Machine-learning estimates for known or invented materials

Calculations on Sc4Tm2O9 (P-3c1, no. 165) (temperature: 300 K) with ML-r²SCAN yield a κ_lat without phonon-isotope scattering of 8 W/m·K.